Rough figures, taken from calculations and perturbed at random

Formula	Symmetry	System	Method	Binding energy evaluated at the host's own trapped hole's level [eV]
polar orthorhombic HfO2	Pca21	H_i-H_i pair	approximate HSE06	0.08